Surrogate-model predictions

surrogate HSE06 gives a Cu–Mo defect pair (Cu_i–Mo_W) in 2H-WSe2 an E_b (positive means attraction) for p-type limit, E_F = E_v of -0.03 eV.

ML-estimated HSE06 gives interstitial Mn next to interstitial Ni in rhombohedral LaAlO3 (R-3c) an E_b (positive means attraction) for Mn_i⁻¹ + Ni_i⁰ → (Mn_i-Ni_i)⁻¹ of 0.59 eV.

surrogate HSE06 predicts that a Ni–Re defect pair (Ni_i–Re_In) in bixbyite In2O3 (Ia-3, No. 206) has an E_b (positive means attraction) for Re_In⁺¹ + Ni_i⁰ → (Re_In-Ni_i)⁺¹ of 0.4 eV.

ML-predicted HSE06 predicts that a Ta–Cl defect pair (TaSi–ClO) in sinoite (Si2N2O) has an E_b (positive means attraction) for Cl_O⁺¹ + Ta_Si⁰ → (Cl_O-Ta_Si)⁺¹ of 0.76 eV.

ML-predicted HSE06 predicts that a Be–Be defect pair (Be_i–Be_i) in β-Ga2O3 (remark: shallow levels aren't counted) has an ε(+2/+4) − E_v of 3.21 eV.

ML-estimated HSE06 predicts that an O–Fe defect pair (O_i–Fe_i) in o-HfO2 (Pca2_1, No. 29) has an E_b (positive means attraction) for Fe_i⁺² + O_i⁻² → (Fe_i-O_i)⁰ of 1.28 eV.

ML-estimated HSE06 gives a C–As defect pair (CP–AsIn) in zinc-blende InP an E_b (positive means attraction) for E_F = E_v + E_g/2 of 0.88 eV.

ML-predicted HSE06 predicts that Be on Si's site next to a vacancy of Hf in HfSiO4 (I41/amd) (remark: shallow levels aren't counted) has an ε(0/+1) − E_v of 0.82 eV.

ML-HSE06 predicts that a Zn–Al defect pair (ZnZr–AlSi) in ZrSiO4 (I4_1/amd, No. 141) (remark: shallow levels aren't counted) has an ε(−1/0) − E_v of 0.82 eV.

estimated HSE06 gives a Fe–Be defect pair (FeAl–BeAl) in alpha-Al2O3 (R-3c, No. 167) (remark: shallow levels aren't counted) an ε(−3/−2) − E_v of 7.97 eV.

ML-estimated HSE06 predicts that a H–Be defect pair (H_i–Be_Ga) in zinc-blende GaP (remark: shallow levels aren't counted) has an ε(−2/0) − E_v of 1.92 eV.

estimated HSE06 gives a H–Pt defect pair (H_i–Pt_Si) in 4H-SiC an E_b (positive means attraction) for Pt_Si⁰ + H_i⁺¹ → (Pt_Si-H_i)⁺¹ of 1.07 eV.